Estimated by a model fitted to DFT

zinc-blende ZnSe, C_i diffusion, -2 charge state by estimated r2SCAN meta-GGA => migration barrier 1.06 eV
bixbyite In2O3, migration of the Br_O–V_O pair, +1 charge state by ML-r2SCAN meta-GGA => migration barrier 2.82 eV
monoclinic ZrO2 [P21/c], Ga_O-Mn_i associate by estimated HSE06 hybrid DFT => binding energy (positive if they attract) (Ga_O(-2) + Mn_i(0) → Ga_O–Mn_i(-2)) 0.81 eV
4H-SiC [P63mc], vacancy of Si next to interstitial Mn by ML-estimated HSE06 hybrid DFT => binding energy (positive if they attract) (v_Si(0) + Mn_i(+2) → v_Si–Mn_i(+2)) 3.66 eV